Surrogate-model predictions

When a film of Au(111) on VB(111) is calculated with surrogate r2SCAN+rVV10 (remark: this method has passed no lab check, and failed one on pairs that react), the interface separation energy is 3.01 J m⁻².
When a film of Rh(001) on LaGaO3(100) is calculated with surrogate r2SCAN+rVV10 (remark: this method failed a lab check: a work of adhesion's change between two substrates), the interface separation energy is 1.92 J m⁻².
We ran surrogate r2SCAN+rVV10 on AlAs(111)A deposited on La2O2Se(0001) and found that its work of separation per unit area is 1.85 J m⁻².
We ran surrogate r2SCAN+rVV10 on C2/m TaSb2(10-1) on Fd-3m YRh2(111) and found that its work of separation per unit area is 2.45 J m⁻².
When Im-3m Cs(100) on P63mc CdS(10-10) is calculated with surrogate r2SCAN+rVV10 (remark: this method failed a lab check: work of separation), the work of separation per unit area is 0.61 J m⁻².
We ran surrogate r2SCAN+rVV10 on Pnma SrNbO3(101) on P42/nmc HfO2(001) (remark: this method failed a lab check: work of separation) and found that its work of separation per unit area is 1.49 J m⁻².
When Nb(100) deposited on NdGa2(10-12) is calculated with surrogate r2SCAN+rVV10, the work of separation per unit area is 3.01 J m⁻².
When V3B2(100) deposited on Cu3Au(100) is calculated with surrogate r2SCAN+rVV10, the work of separation per unit area is 4.53 J m⁻².
When Pnna SnWO4(010) on P2/c YTaO4(001) is calculated with surrogate r2SCAN+rVV10, the work of separation per unit area is 0.56 J m⁻².
When CuTe(001) deposited on BaO2H2(001) is calculated with surrogate r2SCAN+rVV10 (remark: this method failed a lab check: work of separation), the work of separation per unit area is 0.3 J m⁻².
We ran surrogate r2SCAN+rVV10 on Nb4N5(100) deposited on ZnAl2S4(100) (remark: this method failed a lab check: work of separation) and found that its work of separation per unit area is 1.33 J m⁻².
We ran surrogate r2SCAN+rVV10 on Ti2AlN(0001) deposited on LuMg(100) and found that its work of separation per unit area is 3.06 J m⁻².